Estimates, from a fitted model

# ML-estimated electron effective mass [m₀]; ML-estimated high-frequency relative permittivity; ML-estimated bulk modulus [GPa]
Ca0.01Cd1.44In1.1Ge0.45O4 0.214 4.02 153
SmI2 0.98 5.1 19.5
Al4Ga3N7 0.301 4.50 205
In0.81Ga0.19As 0.0253 12.1 61
Ti2Zr2Ag2O9 1.57 5.1 140
InGa0.75Sc0.25ZnO4 0.254 3.74 171
NaMn4P3 1.33 11.6 61
Rb2CoS2 11.6 3.63 24.6
Na3LaSb2 0.394 10.3 33.1